Machine-learning estimates, not calculations

formula; method; remark; result
Fm-3m Th(110) on R-3m SrCN2(01-12); ML-r2SCAN+rVV10; this method failed a lab check: work of separation; ideal work of separation (W_sep) 0.87 J m⁻²
cubic Ba3SnO(110)/cubic TmMg(110); ML-r2SCAN+rVV10; -; ideal work of separation (W_sep) 0.97 J m⁻²
monoclinic Cu2SnS3(010)/cubic CsBr(110); ML-r2SCAN+rVV10; -; ideal work of separation (W_sep) 0.43 J m⁻²
WC-type ZrTe(10-11)/monoclinic AlNbO4(110); ML-r2SCAN+rVV10; this method failed a lab check: work of separation; ideal work of separation (W_sep) 1.6 J m⁻²
body-centered cubic Ra(110)/trigonal Ti3O(0001); ML-r2SCAN+rVV10; -; ideal work of separation (W_sep) 1.63 J m⁻²
rhombohedral BaTiF6(10-10)/rhombohedral MgCN2(11-20); ML-r2SCAN+rVV10; -; ideal work of separation (W_sep) 0.53 J m⁻²
tetragonal TiAl(101)/cubic K2SiF6(111); ML-r2SCAN+rVV10; this method failed a lab check: work of separation; ideal work of separation (W_sep) 0.3 J m⁻²
rutile-type IrO2(110)/tetragonal YB4(001); ML-r2SCAN+rVV10; -; ideal work of separation (W_sep) 4.86 J m⁻²
CrB-type TaB(111)/rhombohedral Sb(0001); ML-r2SCAN+rVV10; -; ideal work of separation (W_sep) 1.62 J m⁻²
cubic Nb3Sn(111)/trigonal IrGe4(10-10); ML-r2SCAN+rVV10; -; ideal work of separation (W_sep) 3.38 J m⁻²
cubic ZrIr3(111)/trigonal La2O2Se(0001); ML-r2SCAN+rVV10; this method failed a lab check: work of separation; ideal work of separation (W_sep) 1.5 J m⁻²
Pm-3m TbZn(111) on R-3m Bi2Te3(0001); ML-r2SCAN+rVV10; this method failed a lab check: work of separation; ideal work of separation (W_sep) 2.26 J m⁻²
rhombohedral RbHoSe2(11-20)/cubic KZnF3(100); ML-r2SCAN+rVV10; -; ideal work of separation (W_sep) 0.89 J m⁻²
rhombohedral LiPb(01-12)/cubic Ir(100); ML-r2SCAN+rVV10; -; ideal work of separation (W_sep) 3.16 J m⁻²
Pm-3m ErMg(110) on P63/mmc Ti2GaN(0001); ML-r2SCAN+rVV10; -; ideal work of separation (W_sep) 3.15 J m⁻²
Hf(0001) bonded to Si-terminated Mo5Si3(110); ML-r2SCAN+rVV10; this method has passed no lab check, and failed one on pairs that react; separation work 3.72 J m⁻²
Cu3Au(111) on K-ended KMgF3(001) (cubic perovskite structure); ML-r2SCAN+rVV10; this method failed a lab check: a work of adhesion's change between two substrates; separation work 0.32 J m⁻²
Co(0001) bonded to MoO2(100); ML-r2SCAN+rVV10; this method has passed no lab check, and failed one on pairs that react; separation work 2.09 J m⁻²
Tl(0001) bonded to CaSnO3(001); ML-r2SCAN+rVV10; this method failed a lab check: a work of adhesion's change between two substrates; separation work 0.77 J m⁻²
cubic Y2Ti2O7(110)/cubic VFeSb(110); ML-r2SCAN+rVV10; -; ideal work of separation (W_sep) 1.32 J m⁻²
hexagonal HfB2(11-20)/cubic ScS(100); ML-r2SCAN+rVV10; -; ideal work of separation (W_sep) 2.26 J m⁻²
P4/mmm MnPt(101) on Fd-3m YPt2(111); ML-r2SCAN+rVV10; -; ideal work of separation (W_sep) 3.51 J m⁻²
cubic Cs2TeBr6(100)/scheelite-type CaZnF4(001); ML-r2SCAN+rVV10; -; ideal work of separation (W_sep) 0.23 J m⁻²
hexagonal PdTe(10-10)/TaN(10-10) [P-62m]; ML-r2SCAN+rVV10; -; ideal work of separation (W_sep) 2.01 J m⁻²